These calculated values have been blurred a little, so none is exact

- beta-silicon nitride, C$_{\mathrm{Si}}$-C$_{\mathrm{N}}$ complex: approximate HSE06 pairing energy (energy released on pairing) for (C$_{\mathrm{N}}$-C$_{\mathrm{Si}}$) (q = +2) from C$_{\mathrm{N}}$ (q = +1) + C$_{\mathrm{Si}}$ (q = +1) 0.72 eV
- gallium nitride, Sc$_{\mathrm{Ga}}$-P$_{\mathrm{N}}$ complex: approximate HSE06 pairing energy (energy released on pairing) for (P$_{\mathrm{N}}$-Sc$_{\mathrm{Ga}}$) (q = 0) from P$_{\mathrm{N}}$ (q = 0) + Sc$_{\mathrm{Ga}}$ (q = 0) -0.08 eV
- alpha-aluminum oxide, Y$_{\mathrm{Al}}$-Hf$_{\mathrm{Al}}$ complex: approximate HSE06 pairing energy (energy released on pairing) for (Hf$_{\mathrm{Al}}$-Y$_{\mathrm{Al}}$) (q = -1) from Hf$_{\mathrm{Al}}$ (q = -1) + Y$_{\mathrm{Al}}$ (q = 0) 0.72 eV
- A-lanthana, Y$_{\mathrm{La}}$-Hf$_{\mathrm{La}}$ complex: approximate HSE06 (remark: a level of Hf_La(0) may be missing) pairing energy (energy released on pairing) for neutral defects 0.33 eV
- bixbyite indium(III) oxide, N$_{\mathrm{O}}$-Al$_{\mathrm{In}}$ complex: approximate HSE06 (remark: the host may rearrange around Al_In–N_O(+5); Al_In–N_O(+5) may not be converged) pairing energy (energy released on pairing) for (Al$_{\mathrm{In}}$-N$_{\mathrm{O}}$) (q = +5) from Al$_{\mathrm{In}}$ (q = +1) + N$_{\mathrm{O}}$ (q = +4) 1.2 eV
- HfSiO4 (space group I41/amd), La on Hf's site next to Y on Hf's site: approximate HSE06 pairing energy (energy released on pairing) for (La$_{\mathrm{Hf}}$-Y$_{\mathrm{Hf}}$) (q = 0) from La$_{\mathrm{Hf}}$ (q = +1) + Y$_{\mathrm{Hf}}$ (q = -1) 0.05 eV
- C (space group Fd-3m), Be on C's site next to a vacancy of C: approximate HSE06 pairing energy (energy released on pairing) for (Be$_{\mathrm{C}}$-Vac$_{\mathrm{C}}$) (q = +1) from Be$_{\mathrm{C}}$ (q = 0) + Vac$_{\mathrm{C}}$ (q = +1) 4.5 eV
- molybdenite (molybdenum disulphide) (space group P6$_3$/mmc, No. 194), P$_{\mathrm{S}}$-O$_{\mathrm{S}}$ complex: approximate HSE06 pairing energy (energy released on pairing) for Fermi level at the valence band maximum -0.36 eV